Machine-learning estimates, not calculations

When the complex formed by a Sr dopant on a Ga site and an interstitial N atom in beta-gallium oxide in C2/m, No. 12 is calculated with ML-predicted HSE06 (remark: shallow levels aren't counted), the (+/0) charge transition level below the CBM is 2.35 eV. When the complex formed by a Ge dopant on a Ti site and an interstitial C atom in anatase titanium dioxide is calculated with surrogate HSE06, the E_b for Ge_Ti (q = 0) + C_i (q = +2) -> (Ge_Ti–C_i) (q = +2) (positive means attraction) is 0.5 eV. We ran ML-HSE06 on Mo on Si's site next to W on Hf's site in HfSiO4 in I41/amd (remark: shallow levels aren't counted) and found that its (0/-) charge transition level above the VBM is 5.32 eV. When the complex formed by a Cu dopant on a Zn site and a Na dopant on a Zn site in zinc selenide is calculated with ML-estimated HSE06, the E_b for neutral defects (positive means attraction) is 0.58 eV. When P on Si's site next to Zn on Ge's site in zinc-blende SiGe in F-43m (an ordered alloy) is calculated with ML-HSE06, the E_b for P_Si (q = +1) + Zn_Ge (q = -2) -> (P_Si–Zn_Ge) (q = -1) (positive means attraction) is 1.04 eV. We ran surrogate HSE06 on the complex formed by a Cu dopant on a Ga site and an interstitial Be atom in gallium arsenide and found that its E_b for Cu_Ga (q = -2) + Be_i (q = +2) -> (Cu_Ga–Be_i) (q = 0) (positive means attraction) is 1.89 eV. We ran ML-predicted r2SCAN on Mn migration by the interstitial mechanism in LaAlO3 in R-3c (rhombohedral, charge +2) and found that its migration barrier is 1.55 eV. When the complex formed by a B dopant on a La site and an Y dopant on a La site in hexagonal lanthanum oxide is calculated with ML-HSE06 (remark: shallow levels aren't counted), the (+/0) charge transition level above the VBM is 0.77 eV. When the complex formed by a Ca vacancy defect and an interstitial N atom in calcium fluoride in Fm-3m, No. 225 is calculated with estimated HSE06 (remark: shallow levels aren't counted), the (3+/2+) charge transition level above the VBM is 0.44 eV. When the complex formed by an Y dopant on a B site and an interstitial Ni atom in c-boron arsenide is calculated with ML-estimated HSE06, the E_b for Y_B (q = 0) + Ni_i (q = 0) -> (Y_B–Ni_i) (q = 0) (positive means attraction) is 0.16 eV. When Ge on Si's site next to a vacancy of Si in Si2N2O in Cmc21 is calculated with ML-HSE06, the E_b for Ge_Si (q = 0) + Vac_Si (q = -3) -> (Ge_Si–Vac_Si) (q = -3) (positive means attraction) is 0.37 eV. When interstitial C next to interstitial Mn in 4H-SiC in P63mc is calculated with surrogate HSE06 (remark: shallow levels aren't counted), the (2+/+) charge transition level above the VBM is 0.64 eV. When Mn on Ge's site next to S on O's site in rutile GeO2 in P42/mnm is calculated with ML-HSE06 (remark: shallow levels aren't counted), the (3+/+) charge transition level above the VBM is 0.74 eV. We ran surrogate HSE06 on the complex formed by a Be dopant on an Al site and a Nb dopant on an Al site in alpha-alumina in R-3c, No. 167 and found that its E_b for Be_Al (q = -1) + Nb_Al (q = 0) -> (Be_Al–Nb_Al) (q = -1) (positive means attraction) is 0.25 eV. When the complex formed by a P dopant on a Si site and a S dopant on a N site in beta-silicon nitride in P6_3/m, No. 176 is calculated with ML-HSE06, the E_b for P_Si (q = -1) + S_N (q = +1) -> (P_Si–S_N) (q = 0) (positive means attraction) is 2.34 eV. When migration of the B_Ni–Vac_Ni pair in nickel is calculated with ML-r2SCAN, the migration barrier is 1.13 eV. We ran ML-predicted HSE06 on C on N's site next to Lu on Ga's site in wurtzite GaN in P63mc and found that its E_b for neutral defects (positive means attraction) is 0.16 eV. When the complex formed by an As dopant on an O site and a Ti dopant on a Hf site in monoclinic hafnium oxide in P2_1/c, No. 14 is calculated with ML-HSE06, the E_b for As_O (q = +1) + Ti_Hf (q = 0) -> (As_O–Ti_Hf) (q = +1) (positive means attraction) is 0.97 eV. When the complex formed by a Ge dopant on a Si site and an Y dopant on a Si site in α-quartz silica is calculated with ML-HSE06 (remark: shallow levels aren't counted), the (+/0) charge transition level above the VBM is 0.97 eV. When Si migration by the vacancy mechanism in Y2O3 in Ia-3 (bixbyite, on O's site, paired with a vacancy of O, charge 0) is calculated with ML-predicted r2SCAN, the migration barrier is 2.43 eV. We ran surrogate r2SCAN on migration of the Be_Co–Vac_Co pair in hcp cobalt in P6_3/mmc, No. 194 and found that its migration barrier is 0.67 eV. We ran ML-estimated HSE06 on the complex formed by an interstitial Cr atom and an interstitial Na atom in carbon in Fd-3m, No. 227 (remark: shallow levels aren't counted) and found that its (0/-) charge transition level above the VBM is 5.08 eV. When migration of the Si interstitial in gallium antimonide (2+ charge state) is calculated with estimated r2SCAN, the migration barrier is 0.91 eV. When the complex formed by an I dopant on a N site and a Mg dopant on a B site in zinc-blende boron nitride is calculated with surrogate HSE06 (remark: shallow levels aren't counted), the (2+/+) charge transition level above the VBM is 0.13 eV. We ran ML-predicted HSE06 on W on In's site next to interstitial C in bixbyite In2O3 in Ia-3 and found that its E_b for neutral defects (positive means attraction) is 1.76 eV. We ran estimated HSE06 on the complex formed by an O dopant on a N site and an interstitial Li atom in aluminum nitride and found that its E_b for O_N (q = +1) + Li_i (q = +1) -> (O_N–Li_i) (q = +2) (positive means attraction) is -0.7 eV. When migration of the Be_Ga–Vac_Ga pair in gallium phosphide (4- charge state) is calculated with ML-estimated r2SCAN, the migration barrier is 2.09 eV. We ran estimated HSE06 on the complex formed by a W dopant on a Si site and a Zn dopant on a Si site in zircon-type ZrSiO4 and found that its E_b for neutral defects (positive means attraction) is 6.26 eV. When B migration by the interstitial mechanism in LiTaO3 in R3c (rhombohedral, charge +1) is calculated with ML-r2SCAN, the migration barrier is 1.22 eV. When the complex formed by a Ge dopant on a Zr site and a Mn dopant on a Zr site in ordered Hf0.5Zr0.5O2 in Pc, No. 7 (compositionally ordered alloy) is calculated with ML-HSE06, the E_b for Ge_Zr (q = -2) + Mn_Zr (q = -2) -> (Ge_Zr–Mn_Zr) (q = -4) (positive means attraction) is -0.34 eV. We ran ML-predicted HSE06 on the complex formed by an interstitial Fe atom and an interstitial O atom in silicon and found that its E_b for n-type limit, E_F = E_c (positive means attraction) is 0.43 eV. We ran surrogate r2SCAN on migration of the Ba interstitial in ordered zinc-blende In0.5Ga0.5As in P-4m2, No. 115 (2+ charge state) and found that its migration barrier is 1.26 eV.